Within an ML model of the study of adsorption in HSE06+D4 (starting from r2SCAN's structures), a (001)-oriented surface of La2TiAu (P4/mmm, tetragonal) is found to have an adsorption energy of hydrogen from HSE06 with the D4 dispersion correction of -0.85 eV.
Y as a dilute alloying solute in Zr (zirconium) (P63/mmc, hexagonal) was studied in ML-r2SCAN, where its E_sol relative to the pure solute element equals 0.35 eV.
Cmcm CaAg (001)/Fd-3m MgRh2O4 (111) was studied in ML-r2SCAN+rVV10 with HSE06 band edges (remark: this method failed a lab check), where its E_c − E_F at the interface equals 0.79 eV.
Within ML-r2SCAN, a (310)-oriented surface of IrAsO4 (I41md, tetragonal) is found to have a surface energy γ of 0.96 J/m^2.